Machine-learning estimates, not calculations

1. 4H-SiC, Mg in place of one C atom next to interstitial Cu: estimated HSE06 binding energy (positive if they attract) (Mg_C(+1) + Cu_i(+1) → Mg_C–Cu_i(+2)) 0.72 eV
2. HfO2 (Pca21), Mn hopping via vacancies, polar orthorhombic, on Hf's site, paired with a vacancy of Hf, charge -1: ML-r2SCAN rate-limiting migration barrier 2.78 eV
3. quartz-type GeO2, Si_Ge substitution next to a Mn_i interstitial: ML-estimated HSE06 binding energy (positive if they attract) (Si_Ge(0) + Mn_i(-1) → Si_Ge–Mn_i(-1)) 0.18 eV
4. zircon-type ZrSiO4, Y_Si substitution beside Mg on the Si site: ML-HSE06 pair binding energy (Mg_Si(0) + Y_Si(0) → Mg_Si–Y_Si(0)) 1.07 eV
5. germanium, Cr at an interstitial site and a single Ga atom replacing Ge side by side: ML-predicted HSE06 binding energy in the neutral charge state 1.23 eV
6. zinc-blende GaSb, Hf_Ga-Ni_i pair: ML-estimated HSE06 binding energy, neutral complex from neutral partners 0.07 eV
7. bixbyite In2O3, N_i defect next to the Ge_In substitutional defect: ML-HSE06 binding energy (positive if they attract) (Fermi level at the host's own trapped hole's level) -0.51 eV
8. wurtzite GaN, In_Ga-V_N pair: ML-HSE06 association energy for In_Ga(0) + v_N(+2) → In_Ga–v_N(+2) 0.39 eV
9. h-BN (P63/mmc), C_N-In_B pair: ML-HSE06 complex binding energy for total charge 0 0.56 eV
10. rutile SnO2, potassium atom at an interstitial site beside substitutional antimony on the tin sublattice: estimated HSE06 binding energy (positive if they attract) (Sb_Sn(+1) + K_i(+1) → Sb_Sn–K_i(+2)) -0.34 eV
11. A-type La2O3, P on La's site next to a vacancy of La: ML-HSE06 (remark: shallow levels aren't counted) transition level below conduction band (+1/-1) 3.98 eV
12. diamond, nearest-neighbor pair of a Si_C substitution and a N_C substitution: ML-predicted HSE06 pair binding energy at total charge -1 1.3 eV
13. zinc-blende GaAs, Al on Ga's site next to Na on Ga's site: ML-HSE06 energy gain upon Al_Ga(0) + Na_Ga(-2) → Al_Ga–Na_Ga(-2) 0 eV
14. wurtzite AlN, C_Al-Al_i pair: estimated HSE06 (remark: shallow levels aren't counted) transition level above valence band (+2/0) 3.13 eV
15. m-ZrO2, Sr on the Zr site next to a Ta_Zr substitution: ML-estimated HSE06 binding energy for E_F pinned at mid-gap 0.51 eV
16. β-Ga2O3 (C2/m), nearest-neighbor pair of a Ga interstitial and a Ti atom occupying a Ga site: ML-estimated HSE06 (remark: shallow levels aren't counted) (+4/+3) level measured from the valence band maximum 2.2 eV
17. β-Si3N4, Nb on the Si site next to substitutional Sn on the Si sublattice: ML-estimated HSE06 fixed-charge binding energy (q = -1) 0.74 eV
18. alpha-quartz SiO2 (P3221), interstitial Cu in the first coordination shell of the Cu interstitial: estimated HSE06 (remark: shallow levels aren't counted) transition level above valence band (+3/+2) 0.9 eV
19. alpha-Al2O3 (R-3c), one Ca atom in place of a host Al atom and a single Ta atom replacing Al side by side: ML-estimated HSE06 (remark: shallow levels aren't counted) (+2/+1) level measured from the valence band maximum 0.31 eV
20. zinc-blende ZnS, Si on S's site next to Ta on Zn's site: ML-estimated HSE06 Fermi-level-dependent binding energy at the conduction band's bottom 0.75 eV
21. rock-salt TiN, Al_N–V_N pair: estimated r2SCAN migration barrier 3.81 eV
22. hafnon (HfSiO4), Na interstitial as a nearest neighbour of the Sc_Si substitutional defect: ML-estimated HSE06 (remark: shallow levels aren't counted) location of ε(0/-2) above the valence band edge 6.56 eV
23. tetragonal SrTiO3 (I4/mcm), nearest-neighbor pair of a missing Ti atom and Li replacing a Ti atom: ML-estimated HSE06 complex binding energy with E_F at mid-gap -0.65 eV
24. InP (F-43m), interstitial N diffusion, zinc-blende, charge +2: ML-estimated r2SCAN migration barrier 1.54 eV